Crystal; Symmetry; Method; Cohesive energy [eV/atom]
ZnMnAl4S8; P-4; ML-r²SCAN+rVV10; 4.39